Surrogate-model predictions

4H-silicon carbide, complex of a Ba atom occupying a Si lattice site and a Se atom occupying a Si lattice site / surrogate HSE06 / binding energy (positive if they attract) (between neutral defects): 3.03 eV
monoclinic HfO2 (space group P21/c), interstitial F next to interstitial Li / ML-predicted HSE06 / binding energy (positive if they attract) (between neutral defects): 4.83 eV
corundum (alumina), complex of a Fe atom occupying an Al lattice site and a Fe interstitial / ML-estimated HSE06 / binding energy (positive if they attract) (Fe_Al(0) + Fe_i(+3) → Fe_Al–Fe_i(+3)): 0.36 eV